Machine-learning estimates, not calculations

P6/mmm NbB2(10-11) on P4/mbm V3B2(100)
functional: ML-estimated r²SCAN+rVV10
work of separation: 4.39 J/m²

Fm-3m Ir(100) on Cm AlGa3N4(010) [wurtzite (11-20)]
functional: ML-estimated r²SCAN+rVV10
remark: this method failed a lab check: work of separation
work of separation: 2.82 J/m²